# Properties predicted by machine learning for possibly hypothetical materials

Task: estimate the ML-DFT-r2SCAN result for Ga₃Hf₂V in No. 123.
Answer: Poisson's ratio σ 0.262

Q: What does ML-r²SCAN+rVV10 give for As₃OSr₆ in No. 36?
A: The Poisson's ratio σ is 0.316.